# Neural-network predictions for known or invented materials

ML-PBEsol gives MnScSi [P4, tetragonal] a resistivity at 300 K of 183 μΩ cm.
ML-r2SCAN gives InZn2N [P63/mmc, hexagonal] a resistivity at 300 K of 22.2 μΩ cm.
ML-r2SCAN gives ZnV25C7 [Cmcm, orthorhombic] a resistivity at 300 K of 107 μΩ cm.
ML-PBEsol predicts that AmAgBaS3 [Cmcm, orthorhombic] has a resistivity at 300 K of 96 μΩ cm.
ML-r2SCAN predicts that Ir2RuMg [Imm2, orthorhombic] has a resistivity at 300 K of 12.2 μΩ cm.
ML-r2SCAN gives Co2GaInPr2H4 [R-3m, rhombohedral] a resistivity at 300 K of 61 μΩ cm.
ML-r2SCAN gives Er9HfB5Te3 [Imm2] a resistivity at 300 K of 132 μΩ cm.
ML-r2SCAN predicts that CoNaC12 [Immm, orthorhombic] has a resistivity at 300 K of 7.8 μΩ cm.
ML-r2SCAN gives Ni2Pd3Rb [P6/mmm, hexagonal] a resistivity at 300 K of 18.8 μΩ cm.
ML-r2SCAN gives BaN2 [C2/c] a resistivity at 300 K of 49 μΩ cm.
ML-PBEsol predicts that Pu4NiV4 [C2/m, monoclinic] has a resistivity at 300 K of 170 μΩ cm.
ML-r2SCAN predicts that Ti3Co3Ga [Cmcm] has a resistivity at 300 K of 80 μΩ cm.
ML-r2SCAN gives Sn4Zn2Ba3 [C2/m, monoclinic] a resistivity at 300 K of 92 μΩ cm.
ML-r2SCAN gives W3Cu9Co5Cr [Immm, orthorhombic] a resistivity at 300 K of 31.6 μΩ cm.
ML-r2SCAN predicts that NbV4B6 [Cmmm] has a resistivity at 300 K of 13.8 μΩ cm.
ML-r2SCAN gives GaLaTe [P-3m1, trigonal] a resistivity at 300 K of 126 μΩ cm.
ML-r2SCAN predicts that BiPt [P63/mmc, hexagonal] has a resistivity at 300 K of 12.8 μΩ cm.
ML-r2SCAN gives TaPdHg2 [P21/m, monoclinic] a resistivity at 300 K of 30.1 μΩ cm.
ML-PBEsol gives Fe4Al2TeSe7 [C2/m, monoclinic] a resistivity at 300 K of 156 μΩ cm.
ML-PBEsol with spin–orbit coupling predicts that Bi2Hg [P-3m1, trigonal] has a resistivity at 300 K of 27.2 μΩ cm.
ML-PBEsol gives Gd3As2P4N6 [I4/mmm, tetragonal] a resistivity at 300 K of 43.0 μΩ cm.
ML-r2SCAN gives V2Cu5Si5 [P4mm] a resistivity at 300 K of 29.7 μΩ cm.
ML-r2SCAN gives Zr2Sc3N5 [Immm, orthorhombic] a resistivity at 300 K of 13.5 μΩ cm.
ML-PBEsol with spin–orbit coupling gives PtGa2Sr [Cmcm, orthorhombic] a resistivity at 300 K of 25.1 μΩ cm.